Approximate values: calculated results with some random noise added.

The approximate r²SCAN value of the solute energy difference (germanium interior minus silicon interior) for P_Ge or P_Si at the Ge/Si(110) interface (1.59·10¹⁴ at./cm²) is about 0.09 eV.
Going by approximate r²SCAN, the E_mig along [0 0 1] for Y migration by the vacancy mechanism in HfO2 (Pca21, polar orthorhombic, on Hf's site, paired with a vacancy of Hf, charge -5) (remark: The r2SCAN search in the smaller supercell gave a path whose top lies 0.7 eV above this path's highest saddle in that same cell; The guest and the vacancy have formal charges of one sign, so they may repel, and be kept together only by the definition) should be 2.44 eV.
Next is the calcium–hydrogen complex (Ca_La–H_i) in rhombohedral LaAlO3 (R-3c, no. 167), where approximate HSE06 puts the E(+/0) - E_VBM at about -0.16 eV.
Method: approximate HSE06; property: E_CBM - E(2+/+); structure: the gallium–tantalum complex (Ga_Hf–Ta_Hf) in ordered Hf0.5Zr0.5O2 (Pc, no. 7, ordered alloy phase) (remark: the host may rearrange around Ga_Hf–Ta_Hf(+2)); value: about 5.2 eV.
Method: approximate HSE06 with spin–orbit coupling; property: valence band lineup (Hg0.125Zn0.375Cd0.5S0.4375Se0.5625 measured from Hg0.1875Mg0.8125S0.75Te0.25); structure: Hg0.125Zn0.375Cd0.5S0.4375Se0.5625/Hg0.1875Mg0.8125S0.75Te0.25, pseudomorphic on InP(001); value: about 0.15 eV.
